Formula; Space group; System; Method; Remark; Result
CsRb2As; Fm-3m; -; ML-r2SCAN; without LO-TO splitting; highest phonon wavenumber at q = 0 (without LO–TO splitting) 106 cm-1
hexagonal CuScO2(11-20) covered by orthorhombic MgTe2O5(010); -; -; ML-r2SCAN+rVV10; this method failed a lab check; work of separation 1.2 J/m^2
tetragonal ZrSiO4(100) deposited on cubic MgTe2(100); -; -; ML-r2SCAN+rVV10 with HSE06 band edges; -; VBO (ZrSiO4 relative to MgTe2) -4.0 eV
Bi2CdTe4; R-3m, no. 166; (0001) facet; ML-r2SCAN+rVV10; -; ionization energy 5.5 eV